Estimates, from a fitted model

For each compound: ML-estimated energy of formation [eV/atom]; ML-estimated atomic volume Ω [Å³]; ML-estimated thermal conductivity [W/m·K]; ML-estimated modulus of compression [gigapascals]; ML-estimated θ_D [K]
I3Sc [R-3, no. 148] | -1.40, 38, 1.23, 14.0, 136
Cr2Bi | 0.12, 18.3, 6.5, 74, 224
LiYH4 | -0.58, 9.4, 4.52, 51, 583
ZnCoSiCl2O3 | -2.00, 16.1, 2.56, 52, 335
Mg2N3 | -0.37, 11.4, 9.6, 87, 615
Ba3TeS2O11 | -2.39, 15.5, 1.50, 53, 276
cadmium monochloride (CdCl) | -0.98, 26, 1.27, 23.1, 160
sodium tetrasilicate (Na2Si4O9) | -2.97, 10.7, 4.37, 107, 692
KSm2TiNO4 | -2.97, 14.8, 2.10, 109, 402
tungsten tetrachloride (WCl4) | -0.94, 24, 3.70, 19.0, 163
ZrTi3Si3O14 | -3.26, 10.9, 3.69, 174, 668
Mn3Be3As4 | -0.35, 15.4, 6.9, 66, 338
Ba3Tl2O6 | -2.02, 18.0, 1.45, 89, 250
Ta2Rh | -0.33, 16.5, 14.9, 235, 269
Cs3P | -0.39, 43, 0.492, 13.6, 108
Cs2LaAgCl6 | -2.19, 32, 0.418, 24.2, 158
beryllium mononitride (BeN) | -0.91, 7.1, 36.1, 164, 1192
Yb2W5O13 | -2.50, 11.9, 4.92, 182, 377
Rb2TeBr5.8I0.2 | -1.14, 35, 0.418, 15.0, 129
YIO | -3.02, 24, 3.53, 37.8, 223
Ti3Ni | -0.25, 15.3, 8.5, 125, 376
Cs4CdBr6 | -1.86, 40, 0.391, 12.2, 114
DySeO4F | -2.33, 14.6, 2.53, 69, 326
CsBrO2F2 | -1.19, 21, 0.61, 12.9, 155